ML estimates for materials that may not exist (not calculations):

ML-r2SCAN+U run on BiO8Sr4Ta (space group C2/m), at 300 K finished: median speed (heat carriers) = 2.36 km/s
ML-r2SCAN+U run on NbNi2O7P (space group Cm), at 300 K finished: median speed (heat carriers) = 3.32 km/s
ML-r²SCAN run on InNbO6Sr2 (space group R3), at 300 K finished: median speed (heat carriers) = 2.88 km/s
ML-r2SCAN+U run on La2Pm2GaCoO9 (space group R-3), at 300 K finished: median speed (heat carriers) = 2.76 km/s
ML-r²SCAN run on AuS12Sn10Te (space group P321), at 300 K finished: median speed (heat carriers) = 1.33 km/s
ML-r²SCAN run on Be2N4SrW (space group I-42m), at 300 K finished: median speed (heat carriers) = 3.31 km/s
ML-r2SCAN+rVV10 run on AgLaMgTe3 (space group P21/m), at 300 K finished: median speed (heat carriers) = 1.66 km/s
ML-r²SCAN run on OSbSe2Y (space group P4/nmm), at 300 K finished: median speed (heat carriers) = 2.28 km/s
ML-r²SCAN run on FeIn3O16Sb4 (space group P21/c), at 300 K finished: median speed (heat carriers) = 3.39 km/s
ML-r2SCAN+rVV10 run on Ge3NaP3 (space group Pmc21), at 300 K finished: median speed (heat carriers) = 2.25 km/s
ML-r²SCAN run on CrF6Y (space group R-3), at 300 K finished: median speed (heat carriers) = 2.67 km/s
ML-r²SCAN run on O6WY2 (space group P21/c), at 300 K finished: median speed (heat carriers) = 2.75 km/s
ML-r²SCAN run on Al6B4Be2O17 (space group Cm), at 300 K finished: median speed (heat carriers) = 5.16 km/s
ML-r2SCAN+rVV10 run on Ba9O28Ru2Sb6Sr2 (space group P-1), at 300 K finished: median speed (heat carriers) = 2.56 km/s
ML-r²SCAN run on O11Pr2Se4 (space group C2/c), at 300 K finished: median speed (heat carriers) = 2.27 km/s
ML-r2SCAN+rVV10 run on AuRbS (space group Cmcm), at 300 K finished: median speed (heat carriers) = 1.35 km/s
ML-r²SCAN run on HfLi4S4 (space group P-421c), at 300 K finished: median speed (heat carriers) = 2.13 km/s
ML-r²SCAN run on MgSnTeO6 (space group P4mm), at 300 K finished: median speed (heat carriers) = 3.83 km/s
ML-r²SCAN run on F3In (space group Pnma), at 300 K finished: median speed (heat carriers) = 2.35 km/s
ML-r²SCAN run on Cs2MnS5Y (space group Cmc21), at 300 K finished: median speed (heat carriers) = 1.58 km/s
ML-r²SCAN run on Mg2P2O7 (space group P21/c), at 300 K finished: median speed (heat carriers) = 4.08 km/s
ML-r2SCAN+rVV10 run on Li2O3Sn2 (space group Pnma), at 300 K finished: median speed (heat carriers) = 2.09 km/s
ML-r²SCAN run on Cs4KNaTl2F12 (space group P212121), at 300 K finished: median speed (heat carriers) = 1.38 km/s
ML-r²SCAN run on AsCdPSn (space group Cc), at 300 K finished: median speed (heat carriers) = 2.20 km/s
ML-r2SCAN+U run on NiO4W (space group P2/c), at 300 K finished: median speed (heat carriers) = 2.82 km/s
ML-r2SCAN+U run on Zn2Al2O5 (space group C2/m), at 300 K finished: median speed (heat carriers) = 3.88 km/s
ML-r²SCAN run on CaY4Ti5PbO19 (space group Pmmn), at 300 K finished: median speed (heat carriers) = 3.02 km/s
ML-r²SCAN run on CaO6RuTe (space group P312), at 300 K finished: median speed (heat carriers) = 3.05 km/s
ML-r²SCAN run on BaF4Pd (space group I4/mcm), at 300 K finished: median speed (heat carriers) = 1.89 km/s
ML-r²SCAN run on Ag2InS4Y (space group I-4), at 300 K finished: median speed (heat carriers) = 1.37 km/s
ML-r²SCAN run on BaO4Sn3 (space group P-62c), at 300 K finished: median speed (heat carriers) = 1.92 km/s
ML-r²SCAN run on CuHo3S7Si (space group P63), at 300 K finished: median speed (heat carriers) = 2.37 km/s